Estimated by a model fitted to DFT

monoclinic HfO2, Si-Sc pair (Si(Hf)–Sc(Hf))
functional: ML-estimated DFT-HSE06
remark: shallow levels aren't counted
(-3/-2) defect level above the top of the valence band: 5.25 eV